Approximate values from a learned model for real and hypothetical materials (not simulated directly)

## Ag2ScAlO4 (P-3m1, trigonal)
ML-r2SCAN results
remark: without LO-TO splitting
highest-frequency Γ mode without LO–TO splitting: 722 cm⁻¹

## K2ZnZrSe4 (C2/m, monoclinic)
ML-r2SCAN+rVV10 results
modulus of rigidity: 20.0 GPa

## a-HfO2 with a largely disordered Zn3Ir metal gate
ML-r2SCAN results
remark: a learned potential made the glass; this method failed a lab check
Φ_m,eff: 4.00 eV

## Cu3NbS4(100) [P-43m]/Sr2Si(001) [Pnma] heterojunction
ML-r2SCAN+rVV10 with HSE06 band edges results
valence-band edge of the film above that of the substrate: -1.97 eV

## stack with a mixed oxide of rubidium (75%) and vanadium (25%) between amorphous SiO2 and amorphous HfO2
ML-r2SCAN results
remark: a learned potential made the glass; this method failed a lab check; the HfO2 is largely crystalline
V_th shift: -1.610 V

## fluorcaphite (SrCa4(PO4)3F)
ML-r2SCAN results
conduction-band effective mass: 0.56 m_e

## Al (Fm-3m), dilute La solute
ML-r2SCAN results
solution enthalpy referenced to the pure solute element: 0.45 eV

## PbBi4Si5O18 (Pm, monoclinic)
ML-r2SCAN results
hole effective mass m_p*: 3.4 m_e